Estimates, from a fitted model

# ML-estimated linear thermal expansion coefficient [10⁻⁶/K]; ML-estimated Debye temperature [K]; ML-estimated bulk modulus K [gigapascals]; ML-estimated enthalpy of formation from the elements [eV/atom]; ML-estimated shear modulus G [gigapascals]
CsSr0.97Mg0.03Br3: 36.8, 140, 16.9, -2.35, 8.3
EuSr2H6: 17.9, 328, 36.8, -0.63, 26.0
ZnSr2O3: 12.6, 405, 99, -2.65, 52
Sc2CoO4: 8.3, 596, 184, -3.17, 74
YbH3Pt (No. 221): 15.3, 269, 88, -0.61, 36.0
EuSO4: 12.3, 371, 76, -2.55, 38.5
Zn2.97Y0.03Sb2: 17.6, 205, 52, -0.13, 18.7
Zr0.03Hf0.97N1.33: 7.7, 462, 232, -1.79, 138